ML estimates for materials that may not exist (not simulated directly).

With ML-r2SCAN+rVV10, we obtain for LiInSi (P6$_{3}$mc) an estimated band-gap energy of 0.10 eV.